To the reader: each result here is what a machine-learned model estimates the named functional would give, not a calculation or measurement. Some random noise has been added.

The ML-r2SCAN data give the impurity-modified work of separation for Au(111) on Ni₂Si(210) (Co2Si type) with N at an areal density of 5.6 nm^-2 where the two meet (remark: not checked against measurements) as 1.14 J m⁻².
Checked the ML-HSE06 binding energy (positive if they attract) (between neutral defects) for the complex formed by interstitial vanadium and interstitial manganese in 2H-tungsten diselenide and got 2.6 eV.
The short answer is that the ML-r2SCAN segregation energy (minimum dopant energy over interface sites minus its energy within the semiconductor) for interstitial Pt in the interfacial region of Sb/Ge(110) (remark: an idealized interface) is about -1.78 eV.
With exchange and correlation described by ML-HSE06, the binding energy (positive if they attract) (between neutral defects) for the N–Ag complex (N_F–Ag_Ca) in fluorite CaF₂ is 1.7 eV.
The segregation energy (energy change on moving the dopant from inside the semiconductor to its most stable interface site) obtained with ML-r2SCAN for substitutional Mg sitting between the TaNi₂ film and the Si(111) surface (remark: an idealized interface) is -3.6 eV.
ML-HSE06 predicts the complex binding energy for neutral pair from neutral constituents (energy released on pairing) for the Fe_i–Zr_i center in 2H-WS2 (P6_3/mmc) to be about 0.79 eV.
For the Rh(111)-on-Sr-terminated SrHfO₃(101) (orthorhombic perovskite type) interface carrying H at 6.0 atoms per nm² (remark: this method failed a lab check: a work of adhesion's change between two substrates), the interfacial work of separation (both surfaces relaxed, impurity retained by the one that binds it more strongly) expected from ML-r2SCAN+rVV10 is 1.0 J m⁻².
With exchange and correlation described by ML-r2SCAN+rVV10, the work of separation (relaxed separated slabs minus the joined interface, per unit area, with the impurity on its preferred side) for an interface holding 1/2 ML of N between Rh(001) and AlF₃(10-10) (rhombohedral trifluoride type) (remark: this method failed a lab check: a work of adhesion's change between two substrates) is 0.2 J m⁻².
Entry for a complex of S replacing C and W replacing Si in zincblende silicon carbide: ML-HSE06 binding energy of the complex (positive = bound) for neutral defects = about 1.7 eV.
Next is interstitial Fe at the buried interface of Ca₅Ge₃-covered Ge(001) (remark: an idealized interface), where ML-r2SCAN puts the interfacial dopant segregation energy at -1.4 eV.
Property: E_bind (neutral defects, energy cost of separating the pair); system: a complex of an Ag interstitial and an O self-interstitial (Ag_{i}–O_{i}) in θ-alumina; ML-HSE06 value: about 2.88 eV.
For the impurity-modified work of separation of a film of Pd(111) on MoO₂(100) (tugarinovite type) with Cl at an areal density of 7.3 nm^-2 at the interface (remark: not checked against measurements), ML-r2SCAN yields 0.5 J m⁻².
The ML-r2SCAN result for the segregation energy (final minus initial energy as the dopant leaves the semiconductor interior for the best interface site) of an interstitial Zn atom placed at the PtGe₂-on-Si(110) interface (remark: an idealized interface) is -1.89 eV.
ML-r2SCAN | substitutional Bi on the Si site at the buried interface of ScRh-covered Si(001) (remark: an idealized interface) | segregation energy (final minus initial energy as the dopant leaves the semiconductor interior for the best interface site) | about -1.2 eV
Result for the Ag(001)/Sc₂O₃(110) (bixbyite type) interface with 0.69 ML of O (remark: not checked against measurements), ML-r2SCAN level, relaxed work of separation (impurity left on the energetically preferred surface): 0.80 J m⁻².
For reference, the ML-r2SCAN relaxed separation energy per unit area for Ta(110)/TiN(001) (rock salt type) with 9.0e14 F atoms per square centimetre between film and substrate (remark: not checked against measurements) is about 0.38 J m⁻².
Method: ML-r2SCAN+rVV10; property: work of separation; structure: TiO₂(100) (rutile structure) coated with V(110), with 12.3 atoms of P per square nanometre at the boundary (remark: this method failed a lab check: a work of adhesion's change between two substrates); value: about 0.6 J m⁻².
Note on an extra Ti atom between lattice sites bound to a vacant site bordered by four In in substitutional positions in diamond-cubic Ge (Fd-3m) (remark: all defects neutral): stepwise interstitial binding energy with ML-HSE06 is 1.46 eV.
